{"formula": "Al₄C₃", "sg": "P3̄m1, #164", "case": "boron-on-carbon substitution (BC)", "xc": "ML-hybrid DFT (HSE06)", "remark": "further charges may be stable", "acceptor ionization energy (0/1−) [eV]": 0.12}